Approximate values from a learned model for materials that may not exist

crystal, method, shortest distance across [Å]
antifluorite K2Te(111) on a t-ZrO2(001) substrate, ML-r²SCAN+rVV10, 2.7